Properties predicted by machine learning for known or invented materials

ML-r²SCAN run on MgThN₂ (I4₁/amd, No. 141), (1 0 0) slab, from the bulk band edges finished: electron affinity = 1.85 eV
ML-r2SCAN+rVV10 run on Al₂Te₅ (C2/m, No. 12), (0 0 1) slab, from the bulk band edges finished: electron affinity = 3.85 eV
ML-r²SCAN run on YScO₂(O₂) (P2/c, No. 13), (0 1 0) slab, from the bulk band edges finished: electron affinity = 1.64 eV
ML-r²SCAN run on Sr₄RhPaO₈ (Cmmm, No. 65), (0 1 0) slab, from the bulk band edges finished: electron affinity = 0.76 eV
ML-r2SCAN+rVV10 run on BaLaAgS3 (Cmcm), (011) surface, from the bulk band edges finished: electron affinity = 3.60 eV
ML-HSE06 run on Ca₂O(SeO₄) (C2/m, No. 12), (0 0 1) slab, from the bulk band edges finished: electron affinity = 3.60 eV
ML-r²SCAN run on ZnY₄O₇ (C2/c, No. 15), (0 1 0) slab, from the bulk band edges finished: electron affinity = 1.04 eV
ML-HSE06 run on Sr2GeO4 (Fddd), (311) surface, from the bulk band edges finished: electron affinity = 1.80 eV
ML-r2SCAN+U run on Tl₃CrF₆ (R3̄, No. 148), (011̄2) slab, from the bulk band edges finished: electron affinity = 2.47 eV
ML-HSE06 run on barium metatantalate (BaTa₂O₆) (P2₁2₁2₁, No. 19), (0 1 0) slab, from the bulk band edges finished: electron affinity = 2.30 eV
ML-HSE06 run on BaV₄O₉ (P4/n, No. 85), (0 0 1) slab, from the bulk band edges finished: electron affinity = 0.81 eV
ML-HSE06 run on YBiSc₂(BO₃)₄ (P1, No. 1), (0 1 1) slab, from the bulk band edges finished: electron affinity = 2.17 eV
ML-r²SCAN run on Na₂BaCeF₈ (I4̄m2, No. 119), (1 0 0) slab, from the bulk band edges finished: electron affinity = 5.62 eV
ML-r²SCAN run on Ba₃As₂O₈ (R3̄m, No. 166), (011̄2) slab, from the bulk band edges finished: electron affinity = 0.97 eV
ML-HSE06 run on Co4C6O13 (I-43m), (100) surface, from the bulk band edges finished: electron affinity = 3.49 eV
ML-HSE06 run on Ag₂CaSnSe₂O₂ (C2, No. 5), (1 0 0) slab, from the bulk band edges finished: electron affinity = 4.01 eV
ML-r²SCAN run on stannic oxide (SnO₂) (Fm3̄m, No. 225), (1 1 1) slab, from the bulk band edges finished: electron affinity = 6.38 eV
ML-r²SCAN run on BaRaV₂P₂O₁₂ (P2₁/c, No. 14), (1 0 2̄) slab, from the bulk band edges finished: electron affinity = 4.29 eV
ML-r2SCAN+rVV10 run on CdBrCl (Pnma, No. 62), (1 0 0) slab, from the bulk band edges finished: electron affinity = 4.27 eV
ML-r2SCAN+rVV10 run on CsSeGeN (Pnma, No. 62), (0 1 0) slab, from the bulk band edges finished: electron affinity = 1.15 eV
ML-r2SCAN+rVV10 run on C₄H₁₄MnCl₄N₂ (P2₁/c, No. 14), (0 1 1) slab, from the bulk band edges finished: electron affinity = 2.21 eV
ML-r²SCAN run on cesium hexafluorogermanate (Cs₂GeF₆) (P3̄m1, No. 164), (0001) slab, from the bulk band edges finished: electron affinity = 0.81 eV
ML-r²SCAN run on yttrium fluoroselenide (YSeF) (P4/nmm, No. 129), (0 0 1) slab, from the bulk band edges finished: electron affinity = 5.18 eV
ML-HSE06 run on Y₃ScCu₂Se₈ (Fd3̄m, No. 227), (1 1 0) slab, from the bulk band edges finished: electron affinity = 5.21 eV
ML-r2SCAN+rVV10 run on aluminium oxyfluoride (AlOF) (Pca2₁, No. 29), (0 1 0) slab, from the bulk band edges finished: electron affinity = 3.47 eV
ML-r²SCAN run on BaCd(SeO₃)₂ (Pnma, No. 62), (1 1 0) slab, from the bulk band edges finished: electron affinity = 2.30 eV
ML-r²SCAN run on ordered Mg₀.₈Cd₀.₂Se (I4̄m2, No. 119), (1110) slab, from the bulk band edges finished: electron affinity = 3.72 eV
ML-r²SCAN run on LaAgSe₂ (P2₁2₁2₁, No. 19), (0 0 1) slab, from the bulk band edges finished: electron affinity = 4.00 eV
ML-HSE06 run on CoInS (Pbca, No. 61), (0 0 1) slab, from the bulk band edges finished: electron affinity = 4.21 eV
ML-HSE06 run on ScTiO₃ (Pnma, No. 62), (1 0 0) slab, from the bulk band edges finished: electron affinity = 2.24 eV
ML-r²SCAN run on silver metaborate (AgBO₂) (P2₁/c, No. 14), (0 1 0) slab, from the bulk band edges finished: electron affinity = 3.97 eV
ML-r2SCAN+U run on CaBO₃ (R3̄c, No. 167), (011̄8) slab, from the bulk band edges finished: electron affinity = 4.16 eV